# Surrogate-model predictions for real and hypothetical materials

1. orthorhombic AlInN₂(010) [wurtzite (10-10)] on top of monoclinic In₂Ge₂O₇(110), lattice match 2: ML-r2SCAN+rVV10 interface dipole -0.80 eV
2. cubic CaS(100) on top of orthorhombic Cu₃PSe₄(010): ML-r2SCAN+rVV10 interface dipole -0.81 eV
3. cubic InSb(110) on top of cubic K₂Te(110): ML-r2SCAN+rVV10 interface dipole 1.58 eV
4. P2/c MgWO4(010) on I-42d CuBSe2(101): ML-r2SCAN+rVV10 interface dipole -0.70 eV
5. cubic Rh(100) on top of tetragonal RbN₃(112), lattice match 4: ML-r2SCAN+rVV10 interface dipole 2.58 eV
6. cubic SrSe(100) on top of orthorhombic Ca₂GeO₄(101), lattice match 2: ML-r2SCAN+rVV10 interface dipole 1.63 eV
7. I-42d MgSiAs2(110) on Cmce BaB2Se6(001): ML-r2SCAN+rVV10 interface dipole 0.11 eV
8. orthorhombic PtSi(100) on top of cubic LiF(100): ML-r2SCAN+rVV10 interface dipole 1.73 eV
9. cubic BaO(100) on top of tetragonal AgYTe₂(001): ML-r2SCAN+rVV10 interface dipole -2.70 eV
10. trigonal SrMg₂Bi₂(0001) on top of hexagonal AlN(10-10): ML-r2SCAN+rVV10 interface dipole -0.30 eV
11. cubic Mo₃Ga(100) on top of rhombohedral Ba₃W₂O₉(01-12): ML-r2SCAN+rVV10 interface dipole 0.89 eV
12. cubic HoHg(110) on top of rhombohedral KDyS₂(10-14): ML-r2SCAN+rVV10 interface dipole 1.29 eV
13. P21/c NdSe2(100) on I-4 Cu2ZnSnS4(001), fit 2: ML-r2SCAN+rVV10 interface dipole -0.01 eV
14. R-3m LiPb(11-20) on Pmn21 Te2SO7(010): ML-r2SCAN+rVV10 interface dipole -1.93 eV
15. rhombohedral RbLaS₂(0001) on top of tetragonal InGaSb₂(100) [zincblende (110)]: ML-r2SCAN+rVV10 interface dipole -1.98 eV
16. R-3m RbErS2(0001) on Cmc21 Ag2GeS3(100): ML-r2SCAN+rVV10 interface dipole -2.86 eV